Estimated by a model fitted to DFT

Compound  Symmetry  Case  Method  Binding energy (positive if they attract) (between neutral defects) [eV]
monoclinic HfO₂  #14  N_{O}-Nᵢ associate  ML-HSE06  2.47